Surrogate-model predictions

According to estimated HSE06, the 1NN complex of F at a site normally held by O with As at a site normally held by Al in α-Al2O3 (remark: shallow levels aren't counted) has a CBM-referenced depth of ε(+3/+2) of 5.11 eV. At the ML-HSE06 level, a complex of N substituting for O and an O interstitial in m-ZrO2 shows a binding energy of the complex formed via N_O(-1) + O_i(0) → N_O–O_i(-1) of 0.54 eV. According to ML-predicted HSE06, Fe occupying one Hf site with C occupying one O site as its nearest neighbour in HfO2 [Pca21] has a binding energy of the -3 complex of -0.03 eV. According to ML-estimated HSE06, one N atom in place of a host O atom next to K occupying one Zn site in InGaZnO4 [P2/m] (an ordered alloy) (remark: shallow levels aren't counted) has a ε(+4/+3) referenced to the valence band edge of 0.9 eV. At the surrogate HSE06 level, a nearest-neighbor pair of a Cu interstitial and a Nb atom occupying a Si site in alpha-quartz SiO2 [P3221] shows a complex binding energy, Nb_Si(+1) + Cu_i(+2) → Nb_Si–Cu_i(+3) of -1.35 eV. At the ML-predicted HSE06 level, substitutional Ta on the Ga site next to substitutional In on the Ga site in zinc-blende GaAs [F-43m] shows a binding energy with the Fermi level at mid-gap of 0.05 eV. At the estimated HSE06 level, B at a site normally held by Zr paired with the Li_Zr substitutional defect at nearest-neighbour distance in Hf0.5Zr0.5O2 in hafnia's polar orthorhombic form, with Hf and Zr in alternate (001) planes shows an association energy for B_Zr(0) + Li_Zr(-1) → B_Zr–Li_Zr(-1) of 1.4 eV. According to ML-predicted HSE06, the Li_Mo substitutional defect and one Zr atom in place of a host Mo atom side by side in 2H-MoS2 [P63/mmc] (remark: shallow levels aren't counted) has a transition level below conduction band (-1/-2) of 1.06 eV. At the ML-HSE06 level, Ga on the P sublattice with the H interstitial as its nearest neighbour in zinc-blende InP [F-43m] shows a complex binding energy, Ga_P(-1) + H_i(+1) → Ga_P–H_i(0) of 1.06 eV. At the ML-predicted HSE06 level, the Al monovacancy paired with the Ba_La substitutional defect at nearest-neighbour distance in rhombohedral perovskite LaAlO3 shows a binding energy, neutral complex from neutral partners of 0.98 eV. At the ML-r2SCAN level, Mn interstitial, q = 0 in Ge [Fd-3m] (diamond-cubic) shows a migration energy of 0.33 eV. At the ML-predicted HSE06 level, a complex of the As-on-O substitution and one Y atom in place of a host Ga atom at nearest-neighbour separation in β-Ga2O3 shows a binding energy in the neutral charge state of -0.19 eV.